Values estimated by a neural network for known or invented materials (not calculations)

Q: What does ML-DFT (r2SCAN) give for tetragonal NdNaO₂ in No. 141?
A: The conduction-band effective mass parallel to the ab plane is 0.42 m0.

Task: estimate the ML-r2SCAN+rVV10 result for a neutral V_N center in tetragonal CoSr₂N in No. 123.
Answer: change in total supercell magnetisation on introducing a vacancy 0.399 μB

Task: estimate the ML-DFT (r2SCAN) result for trigonal NiInCrTi in No. 164.
Answer: interband ε_2 at 2 eV 21.7

Task: estimate the ML-DFT (r2SCAN) result for hexagonal sodium arsenide in No. 194.
Answer: IR intensity of the most intense mode 276 km/mol

Q: What does ML-r2SCAN+rVV10 with HSE06 band edges give for a V_Te center in cubic Cd₄TeSe₃ in No. 215 (in the growth that favours it most) (remark: further charges may be stable)?
A: The E_form at the VBM (q = +2) is -0.05 eV.

Q: What does ML-DFT (r2SCAN) give for tetragonal Au₄Ir₆Zn₆Y₁₃ in No. 123?
A: The spin-orbit-corrected formation energy per atom is -0.73 eV/atom.

Task: estimate the ML-DFT (r2SCAN) result for orthorhombic NiNbP₂ in No. 62.
Answer: interband ε_2 at 2 eV 19.0

Q: What does ML-r2SCAN shifted to the HSE06 gap give for Dy3BeCoS7 in P63?
A: The direct absorption edge (α = 1 μm⁻¹) is 1.86 eV.

Q: What does ML-r2SCAN with spin–orbit coupling give for tetragonal bismuth oxide fluoride in No. 129?
A: The VB spin splitting is 0.00 meV.

Q: What does ML-DFT (r2SCAN) give for tetragonal cadmium gallium selenide in No. 82?
A: The maximum squared thickness-shear coupling factor is 1.3 %.

Q: What does ML-DFT (r2SCAN) give for orthorhombic Au₂V₃In₃ in No. 51?
A: The spin polarisation of the current is -4 %.

Q: What does ML-DFT (r2SCAN) give for hexagonal Co₆NbSi₆ in No. 191?
A: The interband ε_2 at 1 eV is 26.0.

Task: estimate the ML-DFT (r2SCAN) result for a neutral O vacancy in Hf3MoTaO6(AsO4)3 in Cm.
Answer: change in total supercell magnetisation on introducing a vacancy -0.001 μB

Q: What does ML-r2SCAN+rVV10 and r2SCAN give for tetragonal CaSb₂F₁₂ in No. 115?
A: The position of the strongest infrared absorption band is 576 cm-1.

Q: What does ML-DFT (r2SCAN) give for Pt4Ru5P2 in Pbam?
A: The intensity reflection coefficient at 450 nm is 58.9 %.

Q: What does ML-r2SCAN+rVV10 give for hexagonal Y₅Si₄Sb₂As₂ in No. 187?
A: The L* value is 75.8.